Estimates, from a fitted model

For each compound: ML-estimated E_g [electronvolts]; ML-estimated high-frequency relative permittivity
vanadium titanium bromide (V0.8Ti0.2Br4), 1.7 4.55
Cs3Sm(AsO4)2, 5.1 2.94
barium zirconium selenide (Ba3Zr2Se7), 0.9 8.0
BaCu(BrO3)4, 2.7 3.21
Mg3TlPS6, 3.0 4.86
lanthanum samarium manganese oxide (La0.06Sm0.94Mn7O12), 1.2 6.5
KAsTe, 1.0 7.2
Ho4Pb(SO)4, 2.1 5.9